# A fitted model's guesses for real and hypothetical materials (not calculations)

Formula; Method; Interface energy [J/m²]
Nb3Rh on β-Ga2O3(001); ML-r²SCAN; -0.40
Zr3Au in contact with β-Ga2O3(010); ML-r²SCAN; -2.54
FeB4 in contact with CdS(10-10); ML-r²SCAN; 1.85
NiSi in contact with Ge(111); ML-r²SCAN; 1.12
YB12 on ZnO(0001); ML-r²SCAN; -2.03
NbS in contact with GaAs(110); ML-r²SCAN; 0.35
Ti3AlC2 in contact with CdZnTe2(001); ML-r²SCAN; -0.78
WC in contact with SiGe(100); ML-r²SCAN; 2.56
NbIr3 in contact with AlGaAs2(001); ML-r²SCAN; 1.15
Ti5Ge3 in contact with AlGaAs2(110); ML-r²SCAN; 0.70
HfRu in contact with InP(100); ML-r²SCAN; 0.61
NbIr3 in contact with c-BN(110); ML-r²SCAN; 4.18